A fitted model's guesses for known or invented materials (not first-principles results):

| crystal | space group | functional | result |
|---|---|---|---|
| tetragonal Nb₅Se₄(100)/hexagonal Ti₂GaC(0001) | - | ML-r²SCAN+rVV10 | Φ(Nb₅Se₄) − Φ(Ti₂GaC) -0.70 eV |
| Sr₂Au₄GaGe₃ | P4̄m2, #115 | ML-DFT (r2SCAN) | interband ε2 at 1 eV 23.0 |
| erbium antimonide (ErSb) | Fm3̄m, #225 | ML-r²SCAN+rVV10 | E_form (SOC) -1.36 eV atom⁻¹ |
| (010) Ti₃OAg₂ surface | Immm, #71 | ML-DFT (r2SCAN) | directionally averaged tensile surface stress 1.38 N/m |